These calculated values have been blurred a little, so none is exact.

The value we adopt for the approximate r²SCAN relative energy of the most stable configuration found at 3.79 Å separation (q = -2, closest pair set to zero) of Li on Zn's site next to N on O's site in InGaZnO4 (P2/m, an ordered alloy) is -0.5 eV.
Applied to the Li-Sn pair (LiZn–SnIn) in GaInO$_4$Zn (#10, alloy in an ordered configuration), approximate PBE0 gives the E$_b$ for Li$_{Zn}^{0}$ + Sn$_{In}^{+}$ ⇌ (Li$_{Zn}$–Sn$_{In}$)$^{+}$ (positive = bound) as about -0.2 eV.
The upper bound on the 3D migration barrier obtained with approximate r²SCAN for Ca migration by the interstitial mechanism in AlN (P63mc, wurtzite, charge +2) is 1.84 eV.
The approximate r²SCAN result for the E$_b$ for Be$_{Ga}^{-}$ + V$_{As}^{3+}$ ⇌ (Be$_{Ga}$–V$_{As}$)$^{2+}$ (positive = bound) of the Be-vacancy pair (BeGa–VAs) in zinc blende AsGa (#216) (remark: v_As can rearrange into a lower defect) is about 0.78 eV.
Within approximate r²SCAN, the dopant energy at the interface relative to that in bulk Si$_{0.5}$Ge$_{0.5}$ for a substitutional Te impurity (Ge or Si site) at the Si$_{0.5}$Ge$_{0.5}$-on-Si(110) interface (at a coverage of 0.6 × 10¹⁴ atoms cm⁻²) (remark: the alloy is an ordered stand-in) comes to 0.1 eV.
The approximate r²SCAN data give the segregation energy at the most favorable site for Ge in Cu at 750 K as about -0.6 eV.
According to approximate r²SCAN, the E$_b$ for B$_{Si}^{-}$ + Ti$_{Hf}^{-}$ ⇌ (B$_{Si}$–Ti$_{Hf}$)$^{2-}$ (positive = bound) for the B-Ti pair (BSi–TiHf) in zircon-type HfO$_4$Si equals about 0.04 eV.
The predicted (3-/2-) triple acceptor level above the valence band for C on O's site next to Ti on Hf's site in HfZrO4 (Pc, an ordered alloy) (remark: some electrons of C_O–Ti_Hf(-3) may be the host's own), using approximate HSE06, is 4.8 eV.
What does approximate r2SCAN+rVV10 with HSE06 band edges give for the valence band step from MoTeSe to PtTeS of the 2D heterostructure MoTeSe/PtTeS (remark: this method failed a lab check: barrier for holes)? -0.33 eV.
For In0.8125Ga0.1875As0.0625P0.9375/In0.8125Ga0.1875As0.1875P0.8125 on InP(001), approximate HSE06 + SOC gives the conduction band step from In$_{0.8125}$Ga$_{0.1875}$As$_{0.0625}$P$_{0.9375}$ to In$_{0.8125}$Ga$_{0.1875}$As$_{0.1875}$P$_{0.8125}$ as about -0.23 eV.
With the approximate r²SCAN functional, the E(impurity in Si$_{0.5}$Ge$_{0.5}$) − E(impurity in Si) for a substitutional S impurity (Ge or Si site) at the Si$_{0.5}$Ge$_{0.5}$-on-Si(111) interface (at a coverage of 1.95 × 10¹⁴ atoms cm⁻²) (remark: the alloy is an ordered stand-in) works out to about 0.04 eV.
In the case of the N-Na pair (NO–NaCu) in Cu$_2$O (#224), the (-/0) acceptor level above the valence band from approximate r²SCAN is about 0.38 eV.
Turning to B for Si in plane 5 (site 1, with 4 Si as neighbours) at a contact of amorphous Ti0.50Si0.50 on Si, sample 1, the approximate r2SCAN (Ansatz, on VASP's structure) ΔE$_{seg}$ (bulk reference) amounts to -0.6 eV.
